Surrogate-model predictions

| Formula | Symmetry | Case | Method | Remark | Result |
|---|---|---|---|---|---|
| theta-Al2O3 | C2/m, No. 12 | Ta_{Al}–H_{i} complex | ML-HSE06 | - | binding energy of the complex (positive if bound) for Ta_{Al} (q = +1) + H_{i} (q = -1) -> (Ta_{Al}–H_{i}) (q = 0) 1.72 eV |
| bixbyite Y2O3 | - | diffusion of interstitial Mn, q = 0 | ML-estimated r2SCAN | - | migration barrier 0.7 eV |
| zinc-blende GaAs | - | Ga-vacancy-assisted migration of Ga-site Fe, q = -3 | ML-predicted HSE06 | - | migration barrier 2.02 eV |
| tetragonal SrTiO3 | - | diffusion of interstitial As, q = +5 | ML-estimated r2SCAN | - | migration barrier 1.86 eV |
| alpha-quartz SiO2 | P3221, No. 154 | Y_{Si}–V_{O} complex | ML-HSE06 | - | binding energy of the complex (positive if bound) for neutral defects 3.1 eV |
| monoclinic HfZrO4 | Pc, No. 7 | B_{Hf}–Ti_{Hf} complex, chemically ordered alloy | ML-predicted HSE06 | - | binding energy of the complex (positive if bound) for B_{Hf} (q = 0) + Ti_{Hf} (q = 0) -> (B_{Hf}–Ti_{Hf}) (q = 0) 0.33 eV |
| rutile TiO2 | P42/mnm, No. 136 | La_{Ti}–Mo_{Ti} complex | ML-HSE06 | shallow levels aren't counted | E(2+/3+) - E_VBM 0.28 eV |
| 3C-SiC | F-43m | Au on C's site next to interstitial O | surrogate HSE06 | - | binding energy of the complex (positive if bound) for Au_{C} (q = +1) + O_{i} (q = +1) -> (Au_{C}–O_{i}) (q = +2) 0.8 eV |
| zinc-blende InP | - | Cd_{In}–F_{i} complex | surrogate HSE06 | - | binding energy of the complex (positive if bound) for Cd_{In} (q = -1) + F_{i} (q = +1) -> (Cd_{In}–F_{i}) (q = 0) 0.46 eV |
| monoclinic ZrO2 | P21/c | Nb on Zr's site next to O on Zr's site | ML-estimated HSE06 | - | binding energy of the complex (positive if bound) for Nb_{Zr} (q = +1) + O_{Zr} (q = +2) -> (Nb_{Zr}–O_{Zr}) (q = +3) 0.13 eV |
| diamond cubic Si | Fd-3m, No. 227 | Te_{Si}–Cu_{i} complex | estimated HSE06 | - | binding energy of the complex (positive if bound) for Te_{Si} (q = +1) + Cu_{i} (q = +1) -> (Te_{Si}–Cu_{i}) (q = +2) -0.11 eV |
| α-quartz GeO2 | P3121 | Al on Ge's site next to interstitial Mn | ML-HSE06 | - | binding energy of the complex (positive if bound) for neutral defects 4.19 eV |